Machine-learning estimates, not calculations

crystal & theory & work of separation [J/m^2] \\
\hline
P6/mmm YSi2(10-11) on Pm-3m ErMg(100) & surrogate r²SCAN+rVV10 & 2.49 \\